Estimates, from a fitted model

# ML-estimated atomic volume Ω [Å³/atom]; ML-estimated shear modulus [GPa]; ML-estimated enthalpy of formation from the elements [eV per atom]
KCdAg$_3$Sb$_6$C$_6$ = 24.6 14 0.53
Tl$_4$Hg$_3$Sb$_2$P$_8$S$_{20}$ = 24.5 11 -0.33
barium gold sulfide BaAu$_2$S$_4$ = 24.2 14 -0.75
Bi$_2$C$_4$SO$_7$ = 14.49 18 -1.1
silver ytterbium palladium germanide AgYb$_2$PdGe$_2$ = 19.51 34 -0.73
SrNbH$_7$C$_2$O$_8$ = 10.32 16 -1.5
Sr2CrC3 = 17.91 35 -0.19
Lu$_5$Te$_2$O$_{12}$ = 13.26 63 -3.0
BaY2Ge2O7H2 = 14.21 33 -2.5
europium carbodiimide (EuCN$_2$) = 15.57 28 -1.0
BeH6N4O5 (C2/c) = 9.35 9 -0.60
Ho-Ga-Pd compound HoGa$_4$Pd = 17.75 44 -0.63
manganese palladium antimonide Mn$_6$Pd$_{16}$Sb$_7$ = 16.52 25 -0.49
yttrium hafnium nitride YHf$_2$N$_3$ = 12.38 160 -2.0
CdH$_{10}$C$_2$Hg$_2$Br$_4$ = 16.14 6.2 -0.31
rubidium silver gold chloride Rb$_2$AgAuCl$_6$ = 28.6 7.5 -1.2
BaCrSi4S10 = 23.2 16 -1.1
lithium titanium chromium oxide LiTi$_2$CrO$_6$ = 10.17 79 -2.9
TlCoAs$_3$O$_9$ = 14.38 29 -1.4
CeCuAs = 21.0 45 -1.0
dysprosium copper germanide DyCuGe$_2$ = 18.15 48 -0.61
Mn$_2$ZnAs$_2$H$_2$O$_9$ = 11.45 36 -1.7
Pr$_2$H$_8$Se$_3$O$_{16}$ = 11.66 21 -1.5
neodymium platinum silicide Nd$_2$Pt$_5$Si$_4$ (C2/m) = 17.10 66 -1.1
LiCuS = 14.47 38 -0.9
KV3Si2O12 (P63) = 13.15 40 -2.6
Ho3ZnN = 20.6 65 -0.9
K3LiCr2O8 = 15.73 14 -2.1
vanadium gold oxide VAuO$_4$ (C2/c) = 13.98 21 -1.4
La$_6$InN$_3$O$_6$ = 16.72 55 -2.8
B$_4$ZnH$_{10}$S$_2$Cl$_2$ = 12.67 7.0 -0.36
CrMn3H24Cl9S12 = 15.96 7.9 -0.60